ML-r2SCAN+U shifted to the HSE06 gap gives ZnMg2OF8 (space group Cc) a photon energy hν at the 10 per micron onset of direct absorption of 4.51 eV.
ML-r2SCAN+rVV10 shifted to the HSE06 gap predicts that TcAgLiCl6 (space group P-31c) has a η_max of an ideal 0.5 μm thick solar cell (direct transitions only) of 9.3 %.
ML-HSE gives RuMgO4 (space group Cmmm) a lowest energy among non-FM spin configurations, referenced to FM of -17 meV per magnetic atom.
ML-r2SCAN+rVV10 gives the Cu (001)/Y2Si2O7 (110) (thortveitite structure) interface (remark: this method failed a lab check) a work of adhesion (limited to the metal's work of cohesion) of 0.94 J m⁻².